# Values estimated by a neural network for real and hypothetical materials (not calculations)

When AgTaO3/Ba0.5Sr0.5TiO3, pseudomorphic on SrTiO3(001) is calculated with an ML model of a dielectric-dependent hybrid with spin–orbit coupling (remark: this method failed a lab check), the electron barrier from the first layer into the second is -0.25 eV.